Estimates from a network trained on simulations:

When Fm-3m MgS(100) on Fd-3m Si(110) is calculated with ML-r²SCAN+rVV10 with HSE06 band edges, the valence offset (film less substrate) is -2.23 eV. We ran ML-r²SCAN+rVV10 on amorphous Sn5Te76S19 (remark: a learned potential made the glass) and found that its Young's modulus is 19.4 GPa. When a niobium disulfide contact to ML platinum diselenide is calculated with ML-r²SCAN+rVV10, the unrelaxed work of separation is 0.32 J/m². When Pb3YBiSe3 [Pm-3m] is calculated with ML-optB86b-vdW, the estimated band gap is 0.00 eV. When rhombohedral C₁₀H₁₈N₂O₇ [R3̄m] is calculated with ML-r²SCAN, the bulk modulus is 18.6 GPa. We ran an ML model of the study of adsorption in HSE06+D4 (starting from r²SCAN's structures) on the (001) surface of YGa2Au [Cmcm] and found that its adsorption energy of O by HSE06+D4 is -1.38 eV. We ran ML-r²SCAN on a FeAg electrode on zirconia (remark: a learned potential made the glass; this method failed a lab check) and found that its effective work function is 4.04 eV. When amorphous La0.5B0.5O0.33N0.78 on Si is calculated with ML-r²SCAN with hybrid band edges (remark: a learned potential made the glass; this method failed a lab check), the electron barrier is 1.26 eV. We ran ML-PBEsol on Hf5Mn10FeNi [P4/mmm] and found that its resistivity at 300 K is 100 μΩ cm. We ran ML-r²SCAN with hybrid band edges on La₀.₅Sm₀.₅O₁.₀₉N₀.₂₇ deposited on ML tungsten diselenide (remark: a learned potential made the glass; this method failed a lab check; 4f levels left out) and found that its electron barrier is 2.26 eV. We ran ML-r²SCAN+rVV10 on rhombohedral Na₄Np₃ZrS₈ [R3̄m] and found that its plasma frequency is 1.60 eV. We ran ML-r²SCAN on Ti5SnSb2 [Pnma] and found that its shear modulus is 55 GPa. We ran ML-r²SCAN+rVV10 on monoclinic Cs₂SnSeS₂ [C2/m] and found that its hole mass is 2.44 m_e. We ran ML-r²SCAN+rVV10 on tetragonal ClBa₂Br₅(112) surface [I4/mcm] and found that its surface energy is 0.26 J/m2. When orthorhombic Ba₂Zr₆NbBi₃O₂₁ [Pna2₁] is calculated with ML-r²SCAN, the hole mass is 6.3 m_e. We ran ML-r²SCAN on monoclinic MnNb₂O₃(100) surface [C2/m] and found that its work function is 3.25 eV. We ran ML-HSE06 on S on Pd's site in PdS2 [P21/c] (remark: further charges may be stable) and found that its transition level above valence band (+1/0) is 0.39 eV. When amorphous Zr43Mo57 is calculated with ML-r²SCAN (remark: a learned potential made the glass; the modulus is about 15% above a fully relaxed glass's), the Young's modulus is 96 GPa. We ran ML-r²SCAN+rVV10 on cubic ZnNi₂S₄ [Fd3̄m] and found that its bulk modulus is 107 GPa. When SnGeP2O9 [P1] is calculated with ML-HSE06, the static dielectric constant is 7.2. We ran ML-HSE06 on orthorhombic LiTiGeO₄ [Cmcm] and found that its formation energy is -2.37 eV/atom. When a potassium(110)/yttrium oxide (110) stack is calculated with ML-r²SCAN+rVV10 (remark: this method failed a lab check), the work of separation is 0.48 J/m². We ran ML-HSE06 + spin-orbit coupling on the InAlAs (50% In)/InAsP (12.5% P) heterojunction on a (001) In₀.₇₅Al₀.₂₅As substrate (remark: this method failed a lab check) and found that its electron barrier from the first layer into the second is -0.60 eV. We ran ML-HSE06 on tetragonal CaY₂S₄ [I4̄2d] and found that its electronic permittivity is 6.31. When Oᵢ in orthorhombic TiSeO₃ [Pnma] (in the growth regime where the defect forms most readily) is calculated with ML-r²SCAN with HSE06 band edges (remark: further charges may be stable), the formation energy with Fermi level in mid gap is 2.29 eV. When monoclinic C₉H₁₃PO₂S [P2₁] is calculated with ML-r²SCAN+rVV10, the electron effective mass is 5.1 m_e. When rhombohedral KTbTe₂ [R3̄m] is calculated with ML-r²SCAN, the formation energy is -1.68 eV/atom. When neutral Va_Se in monoclinic Co₂TeSe₃ [Cc] (Se-rich regime) is calculated with ML-r²SCAN, the formation energy is 1.52 eV. We ran ML-r²SCAN on cubic CrCuAl₂ [Fm3̄m] and found that its bulk modulus is 118 GPa. We ran ML-HSE06 on monoclinic CaSm₂Ga₂O₇ [Cc] (remark: 4f levels left out) and found that its estimated band gap is 5.34 eV. We ran ML-DD-r²SCANH with spin-orbit coupling on monoclinic Li₃Sc₃Te₂SeS₃ [Pc] and found that its estimated band gap is 1.65 eV. When Zn3Co on amorphous HfSiO4 with 4.5 O/nm² between them is calculated with ML-r²SCAN (remark: a learned potential made the glass; this method failed a lab check), the effective work function is 4.83 eV.